Estimates for ideal, clean interfaces

According to surrogate r2SCAN+rVV10, HfW2 (110) (Fd-3m) deposited on CdZnTe2 (112) (P-4m2) [zincblende (110)] (remark: this method failed a lab check: work of separation) has a work of separation of 2.27 J/m².
At the surrogate r2SCAN+rVV10 level, NdCd (110) (Pm-3m) deposited on MgAu (110) (Pm-3m) shows a work of separation of 1.81 J/m².